Estimates, from a fitted model

Table. ML-estimated average volume per atom [Å³].
NiH2N6MoSb4: 14.5
Co6Te3P2O12: 13.4
Ni2P2H4O9: 9.2
Tm1.48Zn0.52O3: 13.3
CF3S: 15.3
Ne0.9Co0.1: 17.6
Rb3CrTc2O7F9: 16.4
MnOCl: 16.5
RbDyTe4: 35
Y2Se3O9: 15.3
AlCl10In2NTe2: 29
Fe6Au5O15F3: 12.2
Hf0.6Zr0.4SiO4: 10.9
cubic Nd2FeS4 (space group No. 227): 22
monoclinic Ba4Nb2O9 (space group No. 14): 17.6
SmAsSe: 23